{"compound": "tetragonal Tl3SbS4", "space_group": "P-421c", "method": "ML-r2SCAN meta-GGA", "me* along c [m_e]": 0.6}